Estimates, from a fitted model

# ML-estimated Young modulus [gigapascals]; ML-estimated melting temperature T_m [K]; ML-estimated room-temperature thermal conductivity [W/(m K)]
Cs3Sb2: 15.3 838 0.55
Fm-3m La3TaO7: 179 2526 1.34